Estimates, from a fitted model

# ML-estimated bandgap [eV]; ML-estimated formation enthalpy [eV/atom]; ML-estimated Young's modulus [GPa]; ML-estimated polycrystalline bulk modulus [GPa]; ML-estimated melting temperature [K]
Dy1.17Ga0.83HgO4 3.3, -2.4, 120, 137, 1600
Sr2GeS2Se2 2.6, -1.6, 49, 37.0, 1400
Sr12Be17O29 (space group F-43m, No. 216) 6.4, -3.1, 160, 120, 2100
LaSe0.06S0.94F 2.7, -3.4, 120, 93, 1900
Ba5Te4In4O7 1.9, -2.1, 67, 55, 1500
Sb5BrO10 3.2, -1.5, 100, 64, 1300
Li2SeWO6 4.4, -1.9, 69, 46.4, 950
Co0.8Mg0.2Fe2O4 1.8, -1.7, 170, 179, 1700
Ba3Mg0.9Ta2Cu0.1O9 (space group P-3m1, No. 164) 3.6, -3.3, 210, 137, 2200
Tb4VS4O4 0.9, -2.9, 120, 106, 1900
AgTl2IBr2 2.4, -0.67, 23, 22.0, 610
Cs4BiAs2.7P0.3Se7 1.3, -0.75, 21, 15.8, 850
BaLiPSe4 2.6, -1.2, 32, 25.7, 1100
FeGeN2 1.6, -0.19, 230, 184, 1700
Ge0.1Pb0.9O0.79S0.21 2.0, -1.1, 45, 30.7, 1000
SiHNO 6.9, -1.7, 110, 53, 1100
GaLiP2 1.6, -0.53, 100, 60, 1200
Ga0.64Fe1.36O3 2.2, -1.9, 210, 199, 1700
Yb0.99Pd0.08Se1.92Te0.08 0.8, -1.6, 60, 63, 1500
Br6Pd4Se 1.4, -0.44, 26, 24.9, 720
CaSn2Se2S7 1.9, -0.67, 36, 25.6, 840
KPbSb3Se6 1.0, -0.45, 34, 26.8, 850
MgCu1.3Zn0.7O3 1.8, -1.8, 150, 117, 1600
Ba2Al2Se5 3.3, -1.7, 45, 34.3, 1400
SrZn2TeSe3O14 3.6, -1.4, 71, 55, 1000
Na3ZnBr5 (space group I4/mcm) 5.3, -1.6, 21, 16.0, 710
In0.62Ga0.38NO0.052 1.7, -0.36, 180, 152, 1700
ScNiBi0.9Sb0.1 0.09, -0.75, 140, 100, 1500
Tl2RuI6 1.1, -0.40, 18, 15.9, 630
Ba3SiSb2Se8 1.4, -1.2, 40, 31.0, 1200
GdEuO3 3.7, -3.6, 170, 142, 2400
Ca0.95Sr0.05MgZnN2 2.5, -0.78, 170, 109, 1600